Estimates, from a fitted model

Columns: ML-estimated band gap [eV]; ML-estimated highest zone-center phonon frequency [cm-1]; ML-estimated bulk modulus B [GPa]; ML-estimated hardness [GPa]; ML-estimated melting point T_m [K]
BiBeK: 0.54 552 27.8 2.08 1046
Mn2Lu2O3Se2: 1.8 505 87 4.13 1920
MgBa3Si2O8: 6.8 957 99 6.1 1894
Cs0.96Rb0.04Ge2Cl5: 4.1 322 12.4 0.55 480
As1.94P0.06O5: 4.0 1072 95 7.4 1072
LiSi2As3: 1.7 468 59 7.1 1160
Ag2RbTeSe6: 1.6 254 22.1 1.26 727
HfS1.94Te0.06: 1.7 332 38.1 2.38 1767
MgSb2MoO7: 3.4 927 42.0 4.13 1053
TmZn2InSe5: 2.0 263 47.6 2.41 1393
NaIn0.96Al0.04SnO4: 3.7 682 131 6.1 1686
Ta2NaB3Se10: 1.6 775 24.9 2.92 1019
CdDyKS3: 3.2 304 36.3 1.73 1412
Zn0.04Fe1.96S3O12: 2.6 1280 46.3 5.4 979
Ba3Si0.06Ge0.94S5: 3.0 455 41.2 2.64 1621
In1.3Ga0.7ZnSe4: 2.1 250 40.8 2.39 1305
AgTl2NbS4: 2.1 421 24.6 1.03 973
LiVCd0.08Cu0.92O4: 2.2 877 92 6.3 1220
P8I2O11: 3.8 1190 14.8 2.41 555
LuKSb2Se6: 1.3 234 25.0 1.23 1005
MoNi2ZnO6: 2.1 795 158 7.2 1557
Bi8K2Se3: 0.38 148 29.4 0.71 730
Ba3V4CaO12: 0.9 728 145 9.5 1916
KCd0.08AsHg0.92 (P63/mmc): 0.13 191 30.5 1.33 859
Cs19Hg7H19C4S19N4: 2.6 2108 14.9 0.86 635
CaCdGeSe4: 2.3 300 37.5 2.22 1123
Rh(SiP)3 (P21): 1.7 517 127 13.3 1513
Eu2Ge2OSe6Zn: 2.0 465 42.3 2.43 1198
P0.02Ta0.98NO: 2.3 875 302 16.5 2238
Y2ZnS4: 2.8 359 72 3.53 1766
Al4HgAs4S: 1.9 429 72 4.21 1512
WYN3: 2.0 957 94 8.3 1886